Surrogate-model predictions

estimated HSE06 gives the 1NN complex of the Al_C substitutional defect with a single K interstitial in diamond a pair binding energy for a Fermi level at the conduction band's bottom of 1.25 eV.
ML-HSE06 predicts that the first-neighbour pair formed by substitutional Zn on the In site and S at a site normally held by O in bixbyite In2O3 has a stabilization energy of the pair in S_O(0) + Zn_In(-1) → S_O–Zn_In(-1) of 0.66 eV.
ML-HSE06 gives a complex of substitutional Si on the O site and the N_O substitutional defect at nearest-neighbour separation in α-Al2O3 a binding energy of the +3 complex of 3.68 eV.
ML-estimated HSE06 predicts that a complex of interstitial Na and the Cu_i defect at nearest-neighbour separation in α-quartz SiO2 has a binding energy of the pair in charge state 0 of 1.8 eV.